# Neural-network predictions for known or invented materials

| crystal | symmetry | system | functional | median v<sub>g</sub> (heat carriers) [km/s] |
|---|---|---|---|---|
| BeZnSn<sub>2</sub>PN<sub>3</sub> | Pmma, no. 51 | T/K = 300 | ML-r²SCAN | 3.2 |
| bismuth nickel oxide Bi<sub>2</sub>NiO<sub>4</sub> | P4<sub>2</sub>/ncm, no. 138 | T/K = 300 | ML-r2SCAN+U | 1.8 |
| K<sub>2</sub>UAlNO<sub>8</sub> | C2/m, no. 12 | T/K = 300 | ML-r²SCAN | 2.1 |
| niobium vanadium oxide Nb<sub>2</sub>VO<sub>6</sub> | P4<sub>2</sub>/mnm, no. 136 | T/K = 300 | ML-r2SCAN+U | 3.6 |
| aluminum selenide Al<sub>2</sub>Se<sub>5</sub> | I4/m, no. 87 | T/K = 300 | ML-r2SCAN+rVV10 | 2.2 |
| nickel oxide Ni<sub>6</sub>O<sub>7</sub> | R-3, no. 148 | T/K = 300 | ML-r²SCAN | 3.7 |
| Ag2GaAlS4 | I-4 | at 300 K | ML-r²SCAN | 1.7 |
| CdGa<sub>2</sub>Se<sub>3</sub>S | P1, no. 1 | T/K = 300 | ML-r²SCAN | 2.0 |
| barium strontium molybdenum oxide BaSrMoO<sub>4</sub> | I4mm, no. 107 | T/K = 300 | ML-r2SCAN+U | 3.0 |
| yttrium bismuth oxide YBiO<sub>3</sub> | R-3, no. 148 | T/K = 300 | ML-r²SCAN | 2.2 |
| potassium sodium hafnium fluoride KNaHfF<sub>6</sub> | P-3, no. 147 | T/K = 300 | ML-r²SCAN | 1.9 |
| ScSbAs<sub>2</sub> | I-42d, no. 122 | T/K = 300 | ML-r2SCAN+rVV10 | 1.8 |
| cesium sodium rhenium oxide CsNaRe<sub>2</sub>O<sub>8</sub> | P-3m1, no. 164 | T/K = 300 | ML-r²SCAN | 1.5 |
| zinc tin sulfide ZnSnS<sub>2</sub> | P6<sub>3</sub>mc, no. 186 | T/K = 300 | ML-r²SCAN | 1.8 |
| potassium lithium thorium fluoride KLiThF<sub>6</sub> | Pnnm, no. 58 | T/K = 300 | ML-r²SCAN | 2.1 |
| Ca5MgMo3Se4S5 | P-31c | at 300 K | ML-r²SCAN | 2.7 |
| cadmium iridium oxide Cd<sub>3</sub>IrO<sub>6</sub> | R-3, no. 148 | T/K = 300 | ML-r²SCAN | 2.2 |
| Na<sub>10</sub>PI<sub>4</sub>N | P-1, no. 2 | T/K = 300 | ML-r²SCAN | 1.7 |
| sodium nickel tungsten oxide Na<sub>2</sub>NiW<sub>2</sub>O<sub>8</sub> | P-1, no. 2 | T/K = 300 | ML-r2SCAN+U | 2.5 |
| BeMgSi<sub>2</sub>As<sub>4</sub> | I-4, no. 82 | T/K = 300 | ML-r2SCAN+rVV10 | 2.8 |
| NaBC<sub>4</sub>S<sub>8</sub> | Cmcm, no. 63 | T/K = 300 | ML-r²SCAN | 1.9 |
| Ba2SiTe2S2 | P21/m | at 300 K | ML-r2SCAN+rVV10 | 1.7 |
| magnesium arsenide MgAs<sub>4</sub> | P4<sub>1</sub>2<sub>1</sub>2, no. 92 | T/K = 300 | ML-r²SCAN | 2.2 |
| LiS2O7 | P-1 | at 300 K | ML-r²SCAN | 2.2 |